Surrogate-model predictions

Calculations on La at an Al site next to Mn substituting for Al in w-AlN with ML-HSE06 yield a binding energy in the neutral charge state of 0.36 eV.
Calculations on La on Ga's site next to a vacancy of Ga in InGaZnO4 in P2/m (an ordered alloy) with ML-estimated HSE06 yield a pair binding energy (La_Ga(0) + v_Ga(-3) → La_Ga–v_Ga(-3)) of 0.64 eV.
Calculations on a single Zn atom replacing Si and a vacant Si site on neighbouring sites in alpha-quartz SiO2 with surrogate HSE06 yield a fixed-charge binding energy for Zn_Si(-2) + v_Si(-4) → Zn_Si–v_Si(-6) of -2.85 eV.
With ML-HSE06, we obtain for Ga on As's site next to interstitial Cr in zinc-blende AlAs a charge-neutral pair binding energy of 2.04 eV.